ML-r2SCAN gives the (110) surface plane of Hg$_3$Cd$_3$Mg intermetallic (I4mm) a work function φ of 4.02 eV.

ML-r2SCAN gives the (11$\bar{2}$3) surface plane of Ta$_4$SnN$_3$ (tantalum tin nitride) (P6$_3$/mmc) a work function φ of 3.95 eV.

ML-r2SCAN gives the (0001) surface plane of Fe$_2$GaB (iron gallium boride) (P$\bar{6}$m2) a work function φ of 4.61 eV.

ML-r2SCAN gives the (130) surface plane of HfPd$_2$Zn$_2$ intermetallic (C2/c) a work function φ of 4.33 eV.

ML-r2SCAN gives the (011) surface of Zr6Ta4Zn25Au15 (Amm2) a work function φ of 4.41 eV.

ML-r2SCAN gives Ni$_2$Pa$_2$Ge$_3$B$_6$ (331) (Fm$\bar{3}$m) a work function φ of 4.09 eV.

ML-r2SCAN gives the (001) surface plane of Ba$_5$Pt$_2$Bi intermetallic (I4/mcm) a work function φ of 3.16 eV.

ML-r2SCAN predicts that the (20-1) surface of Ni5Rh5Pt2 (C2/m) has a work function φ of 4.78 eV.

ML-r2SCAN predicts that the (101) surface plane of KSc$_3$CoN$_3$ (potassium scandium cobalt nitride) (P4/mmm) has a work function φ of 2.27 eV.

ML-r2SCAN predicts that the (31$\bar{4}$2) surface plane of BaSrNiGe (barium strontium nickel germanide) (R3m) has a work function φ of 2.53 eV.

ML-r2SCAN gives the (021) surface of LaFeSi (Pnma) a work function φ of 2.87 eV.

ML-r2SCAN predicts that Pt$_3$CTe (10$\bar{1}$0) (R$\bar{3}$) has a work function φ of 4.75 eV.

ML-r2SCAN gives the (001) surface plane of Ta$_4$AlSi (tantalum aluminum silicide) (P4/mcc) a work function φ of 4.57 eV.

ML-r2SCAN gives the (213) surface plane of LaSc$_4$Pt$_3$ intermetallic (I4/mmm) a work function φ of 3.03 eV.

ML-r2SCAN+rVV10 gives the (212) surface plane of Cu$_3$Bi$_2$MoO$_8$ (copper bismuth molybdenum oxide) (P$\bar{1}$) a work function φ of 4.75 eV.

ML-PBEsol gives the (11$\bar{2}$0) surface plane of CoNi$_2$H (cobalt nickel hydride) (P$\bar{3}$m1) a work function φ of 4.74 eV.